Machine-learning estimates, not calculations

diamond cubic Si [Fd-3m], complex of bromine substituting for silicon and a gallium atom occupying a silicon site | estimated HSE06 | binding energy when E_F lies at mid-gap 1.54 eV
bixbyite In2O3 [Ia-3], hydrogen atom at an interstitial site beside substitutional sulfur on the oxygen sublattice | ML-estimated HSE06 | binding energy of the +5 complex -1 eV
polar orthorhombic HfO2, Na_Hf substitution beside arsenic at an oxygen site | ML-estimated HSE06 | binding energy with the Fermi level at mid-gap 0.33 eV
θ-Al2O3, 1NN complex of a single K interstitial with a vacant O site | ML-predicted HSE06 | binding energy (positive if they attract) (v_O(0) + K_i(-1) → v_O–K_i(-1)) 1.37 eV
β-Ga2O3 [C2/m], I on the O sublattice paired with the Fe_Ga substitutional defect at nearest-neighbour distance | ML-HSE06 | binding energy of the +4 complex 0.01 eV
zinc-blende GaP, Hf on Ga's site next to interstitial Cu | ML-predicted HSE06 | equilibrium binding energy at mid-gap -0.17 eV
zinc-blende GaSb, nearest-neighbour pair of the C_i defect and the Te-on-Sb substitution | surrogate HSE06 | defect-pair binding energy for Te_Sb(+1) + C_i(0) → Te_Sb–C_i(+1) 0.4 eV
hexagonal La2O3, Zn at a La site beside C at a La site | ML-HSE06 | binding energy (attraction positive) for C_La(-1) + Zn_La(-1) → C_La–Zn_La(-2) 0.65 eV
2H-AlN, P on Al's site next to Si on Al's site | estimated HSE06 | defect-pair binding energy for P_Al(0) + Si_Al(+1) → P_Al–Si_Al(+1) 0.39 eV
4H-SiC, Al on Si's site next to interstitial Na | surrogate HSE06 | complex binding energy for total charge 0 0.63 eV
InGaZnO4 [P2/m], nearest-neighbour pair of the S-on-O substitution and the Sr-on-Ga substitution, an ordered alloy | ML-estimated HSE06 | pair binding energy (S_O(+4) + Sr_Ga(-1) → S_O–Sr_Ga(+3)) 2.39 eV
2H-MoS2 [P63/mmc], Co interstitial and Hf on the Mo sublattice on neighbouring sites | estimated HSE06 | binding energy in the neutral charge state 1.75 eV
monoclinic ZrO2, Cl_O-I_O pair | surrogate HSE06 | binding energy at E_F = the conduction band's bottom 0.6 eV
wurtzite ZnO [P63mc], Ag on Zn's site next to interstitial F | surrogate HSE06 | energy lowering upon pairing, Ag_Zn(0) + F_i(-1) → Ag_Zn–F_i(-1) 0.55 eV
germanium, one As atom in place of a host Ge atom with the Lu_Ge substitutional defect as its nearest neighbour | estimated HSE06 | stabilization energy of the pair in As_Ge(+1) + Lu_Ge(-1) → As_Ge–Lu_Ge(0) 0.8 eV
zircon-type HfSiO4, yttrium replacing a silicon atom paired with the hafnium vacancy | ML-HSE06 | binding energy, neutral complex from neutral partners 2.61 eV
anatase TiO2 [I41/amd], single B atom replacing Ti in the first coordination shell of a single Sc atom replacing Ti | ML-estimated HSE06 | binding energy at E_F = the host's own trapped hole's level 0.8 eV
zinc-blende AlAs, complex of Te substituting for As and Zn on the Al sublattice at nearest-neighbour separation | estimated HSE06 | binding energy (positive if they attract) (between neutral defects) 2.68 eV
fluorite CaF2, Al occupying one Ca site directly beside the Cr interstitial | estimated HSE06 | energy released by the reaction Al_Ca(+1) + Cr_i(+1) → Al_Ca–Cr_i(+2) 0.18 eV
zircon (ZrSiO4), complex of C substituting for O and a vanadium interstitial | ML-HSE06 | binding energy (positive if they attract) (Fermi level at mid-gap) 3.09 eV
β-Si3N4, nearest-neighbour configuration of one Ca atom in place of a host Si atom and B on the Si sublattice | ML-predicted HSE06 | equilibrium binding energy at mid-gap -0.72 eV
wurtzite GaN [P63mc], As atom occupying a N site paired with a Mn interstitial | ML-HSE06 | binding energy (positive if they attract) (Fermi level at the valence band's top) 0.02 eV
C [Fd-3m], Te at a site normally held by C immediately neighbouring substitutional Be on the C site | ML-predicted HSE06 | binding energy (positive if they attract) (Be_C(0) + Te_C(+2) → Be_C–Te_C(+2)) 4.11 eV
HfZrO4 [Pc], first-neighbour pair formed by the V_Zr defect and the Se_O substitutional defect, an ordered alloy | estimated HSE06 | binding energy (positive if they attract) (Se_O(+4) + v_Zr(0) → Se_O–v_Zr(+4)) 6.74 eV
SiGe, ordered as zinc blende (the real alloy is random), nearest-neighbour configuration of an interstitial N atom and a vacancy on the Ge sublattice | ML-predicted HSE06 | binding energy evaluated at the conduction band's bottom 1.86 eV
MgO [Fm-3m], Cl_O-H_i complex | ML-HSE06 | binding energy with the Fermi level at the valence band's top -0.1 eV
Cu2O [Pn-3m], single C atom replacing O in the first coordination shell of Mg on the Cu sublattice | surrogate HSE06 | binding energy of the -1 complex 1.26 eV
rutile GeO2, copper interstitial beside a chlorine atom occupying an oxygen site | ML-predicted HSE06 | binding energy of the neutral pair 0.32 eV
zinc-blende ZnTe, Sn_Zn substitutional defect adjacent to the F interstitial | ML-predicted HSE06 | binding energy (positive if they attract) (Sn_Zn(0) + F_i(-1) → Sn_Zn–F_i(-1)) 0.19 eV
zinc-blende GaAs, Cd at a site normally held by Ga adjacent to one Y atom in place of a host Ga atom | estimated HSE06 | pair binding energy for a Fermi level at the conduction band's bottom -0.01 eV
bulk hexagonal BN, Zr on the B site next to the N vacancy | surrogate HSE06 | binding energy (positive if they attract) (between neutral defects) 4.83 eV
zinc-blende InP [F-43m], nearest-neighbour pair of substitutional As on the In site and a vacant P site | ML-estimated HSE06 | binding energy when E_F lies at mid-gap 1.02 eV